Values estimated by a neural network:

We ran ML-r2SCAN meta-GGA on LuCd2SbO6 [P3] (remark: without LO-TO splitting) and found that its top zone-centre optical mode is 680 cm^-1.